# room-temperature ML-estimated bulk modulus for SrPdO
value = '100 GPa'
At room temperature the ML-estimated bulk modulus of KMgHSO5 is approximately 41 GPa.
Here, GaAs0.05P0.95 has an ML-estimated volume modulus of 82 GPa.
At room temperature, Zn0.79Fe0.21Se has an ML-estimated bulk modulus K of 65 gigapascals.
CeCo2Ge2C — ML-estimated modulus of compression: 144 GPa
Importantly, the ML-estimated bulk modulus of HfTaZrTi is 101 GPa.
Answer: the room-temperature ML-estimated bulk modulus of tetragonal barium bromide chloride (P4/nmm) is 30.8 GPa.
Here we consider La2TlGaO6, which has an ML-estimated bulk modulus of 127 GPa.
The ML-estimated bulk modulus B of Al2Cr4Si has a value of 138 GPa.
% KAg3(RhS3)2: ML-estimated bulk modulus = 60 GPa
Short answer: ML-estimated bulk modulus of GdCu2Sn is 55 GPa.
IIRC the ML-estimated compression modulus of ZrInPt2 is around 161 gigapascals.
% TlNaMg2W4O10F2: ML-estimated volume modulus = 140 GPa